Machine-learning estimates, not calculations

I41/a SrZnF4(101) on I41/a CaWO4(101)
functional: ML-r²SCAN+rVV10
work of separation: 1.57 J/m²

rhombohedral trinickel diselenide (10-11)/hexagonal lanthanum fluoride selenide (10-10) stack
functional: ML-r²SCAN+rVV10
remark: this method failed a lab check: work of separation
work of separation: 0.58 J/m²

hexagonal palladium monotelluride (10-10)/orthorhombic bismuth indate (100) stack
functional: ML-r²SCAN+rVV10
remark: this method failed a lab check: work of separation
work of separation: 0.56 J/m²

C15 NdPt2(110)/orthorhombic bismuth metasilicate (110) stack
functional: ML-r²SCAN+rVV10
remark: this method failed a lab check: work of separation
work of separation: 2.52 J/m²

orthorhombic YGe(001)/rhombohedral bismuth selenide (0001) stack
functional: ML-r²SCAN+rVV10
remark: this method failed a lab check: work of separation
work of separation: 0.83 J/m²

P-3m1 Sc2C(0001) on P42/mnm V8N(100)
functional: ML-r²SCAN+rVV10
work of separation: 3.22 J/m²

hexagonal aluminum nitride (10-10)/trigonal calcium metaantimonate (11-20) stack
functional: ML-r²SCAN+rVV10
work of separation: 3.06 J/m²

bcc cesium(111)/corundum-type Mg4Nb2O9(0001) stack
functional: ML-r²SCAN+rVV10
remark: this method failed a lab check: work of separation
work of separation: 0.74 J/m²

Fm-3m CrN(100) on P3121 BaZnO2(01-12)
functional: ML-r²SCAN+rVV10
work of separation: 1.38 J/m²

Pnma PtSi(100) on Pm-3m LiTl(100)
functional: ML-r²SCAN+rVV10
work of separation: 2.26 J/m²

orthorhombic BaPd(111)/cubic tantalum nitride (100) stack
functional: ML-r²SCAN+rVV10
work of separation: 1.26 J/m²

W(110) on PtSi(011) (MnP structure)
functional: ML-r²SCAN+rVV10
remark: this method has passed no lab check, and failed one on pairs that react
work of separation: 3.83 J/m²

gallium(010)–O-terminated PtCoO2(0001) interface
functional: ML-r²SCAN+rVV10
remark: this method has passed no lab check, and failed one on pairs that react
work of separation: 3.14 J/m²

tetragonal manganese dioxide (110)/cubic NbRuSb(110) stack
functional: ML-r²SCAN+rVV10
work of separation: 2.62 J/m²

hexagonal Y5Ge3(10-10)/WC-type molybdenum phosphide (10-11) stack
functional: ML-r²SCAN+rVV10
work of separation: 3.4 J/m²

I4/mcm Ni2B(110) on P6/mmm YSi2(11-20)
functional: ML-r²SCAN+rVV10
work of separation: 4.18 J/m²